# Predictions of a model fitted to DFT for real and hypothetical materials

crystal & space group & system & theory & remark & result \\
\hline
In$_{0.4375}$Ga$_{0.5625}$As$_{0.5}$Sb$_{0.5}$/Al$_{0.875}$Ga$_{0.125}$As$_{0.4375}$Sb$_{0.5625}$ heterojunction on GaSb(001) & - & - & ML-HSE06+SOC & this method failed a lab check & electron barrier from In$_{0.4375}$Ga$_{0.5625}$As$_{0.5}$Sb$_{0.5}$ into Al$_{0.875}$Ga$_{0.125}$As$_{0.4375}$Sb$_{0.5625}$ 0.72 eV \\
K2AgP & Cmcm & - & ML-r2SCAN+rVV10 & - & estimated band gap 1.42 eV \\
monolayer MoSe2 on ZrC(100) & - & - & ML-r2SCAN+rVV10 with HSE06 band edges & this method failed a lab check & n-type Schottky barrier 0.34 eV \\
CuSr$_{4}$O$_{5}$ & P4$_{2}$/mmc & - & ML-r2SCAN & - & ε$_{s}$ 14.6 \\
Ca$_{2}$Mn$_{13}$I$_{24}$ & P$\bar{1}$ & (001) slab & ML-r2SCAN+U+rVV10 & - & valence band maximum below the vacuum level 5.87 eV \\
Pd2OsB2 & P4/mnc & Pd and Os on each other's sites, charge: 0 & ML-r2SCAN & - & formation energy of a close antisite pair 1.32 eV \\
Si0.125Ge0.875/ZnS0.375Se0.625 on Si(110) & - & - & ML-HSE06+SOC & this method failed a lab check & electron barrier from Si$_{0.125}$Ge$_{0.875}$ into ZnS$_{0.375}$Se$_{0.625}$ 0.16 eV \\
Pd$_{5}$B$_{2}$ on a gallium nitride (000$\bar{1}$) substrate & - & - & ML-r2SCAN & - & interface energy 1.38 J m⁻² \\